| Compound | Theory | Remark | Formation energy per atom (ΔE$_{f}$) [eV/atom] |
|---|---|---|---|
| amorphous Si57La39Mg4 oxide | ML-r2SCAN | a learned potential made the glass | -3.27 |
| glassy Y$_{0.43}$Si$_{0.22}$Sr$_{0.22}$Ta$_{0.13}$O$_{1.63}$ | ML-r2SCAN | a learned potential made the glass | -3.41 |
| amorphous As73Ta21Sc6 oxide | ML-r2SCAN | a learned potential made the glass | -2.19 |
| glassy SiLaO$_{x}$N$_{y}$ (Si:La = 53:47, O:N = 80:20) | ML-r2SCAN | a learned potential made the glass | -2.94 |
| glassy Si$_{0.5}$La$_{0.33}$Ti$_{0.17}$O$_{1.835}$ | ML-r2SCAN | a learned potential made the glass | -3.25 |
| amorphous As17Se44S39 | ML-r²SCAN+D3 | a learned potential made the glass | 0.05 |
| amorphous Si77La19Y4 oxide | ML-r2SCAN | a learned potential made the glass | -3.10 |
| glassy MgGaO$_{x}$N$_{y}$ (Mg:Ga = 55:45, O:N = 62:38) | ML-r2SCAN | a learned potential made the glass | -1.83 |
| glassy Ta$_{0.41}$Al$_{0.34}$La$_{0.25}$O$_{1.91}$ | ML-r2SCAN | a learned potential made the glass | -3.23 |
| glassy La$_{0.34}$Al$_{0.3}$Si$_{0.28}$Y$_{0.08}$O$_{1.64}$ | ML-r2SCAN | a learned potential made the glass | -3.37 |
| glassy Al$_{0.48}$Sr$_{0.29}$Si$_{0.23}$O$_{1.47}$ | ML-r2SCAN | a learned potential made the glass | -3.17 |
| glassy GeTaO$_{x}$N$_{y}$ (Ge:Ta = 95:5, O:N = 64:36) | ML-r2SCAN | a learned potential made the glass | -1.52 |
| amorphous Si83Sr12Mg5 oxynitride with 14% N | ML-r2SCAN | a learned potential made the glass | -2.66 |
| glassy Ge$_{24}$Sb$_{4}$Se$_{72}$ | ML-r²SCAN+D3 | a learned potential made the glass | -0.14 |
| amorphous As42S58 | ML-r²SCAN+D3 | a learned potential made the glass | -0.06 |
| amorphous Al48La41Sr11 oxide | ML-r2SCAN | a learned potential made the glass | -3.36 |
| glassy As$_{16}$Sb$_{59}$Se$_{19}$Si$_{6}$ | ML-r²SCAN+D3 | a learned potential made the glass | -0.02 |
| glassy Ge$_{27}$S$_{46}$Te$_{27}$ | ML-r²SCAN+D3 | a learned potential made the glass | -0.15 |
| glassy SiScO$_{x}$N$_{y}$ (Si:Sc = 64:36, O:N = 79:21) | ML-r2SCAN | a learned potential made the glass | -2.74 |
| glassy Ti$_{0.65}$Sr$_{0.28}$Si$_{0.07}$O$_{1.72}$ | ML-r2SCAN | a learned potential made the glass | -3.07 |
| glassy Ti$_{0.62}$Sc$_{0.22}$Mg$_{0.16}$O$_{1.73}$ | ML-r2SCAN | a learned potential made the glass | -2.96 |
| glassy Si$_{0.79}$Sr$_{0.21}$O$_{1.79}$ | ML-r2SCAN | a learned potential made the glass | -3.00 |
| glassy As$_{8}$Se$_{43}$Si$_{49}$ | ML-r²SCAN+D3 | a learned potential made the glass | -0.25 |
| amorphous Sb56Al29Ta15 oxynitride with 12% N | ML-r2SCAN | a learned potential made the glass | -2.12 |
| glassy La$_{0.6}$P$_{0.23}$Al$_{0.12}$Ta$_{0.05}$O$_{1.78}$ | ML-r2SCAN | a learned potential made the glass | -3.41 |
| glassy Se$_{15}$Si$_{20}$Te$_{65}$ | ML-r²SCAN+D3 | a learned potential made the glass | -0.01 |
| glassy SiTiO$_{x}$N$_{y}$ (Si:Ti = 93:7, O:N = 88:12) | ML-r2SCAN | a learned potential made the glass | -2.65 |
| glassy AlMgO$_{x}$N$_{y}$ (Al:Mg = 84:16, O:N = 63:37) | ML-r2SCAN | a learned potential made the glass | -2.32 |
| glassy Al$_{10}$Sb$_{9}$Te$_{81}$ | ML-r²SCAN+D3 | a learned potential made the glass | -0.02 |
| amorphous Si22Sb5S73 | ML-r²SCAN+D3 | a learned potential made the glass | -0.43 |
| glassy Ge$_{5}$Sb$_{14}$Se$_{24}$Si$_{31}$Te$_{26}$ | ML-r²SCAN+D3 | a learned potential made the glass | -0.07 |
| glassy Sb$_{9}$Si$_{17}$Te$_{74}$ | ML-r²SCAN+D3 | a learned potential made the glass | 0.05 |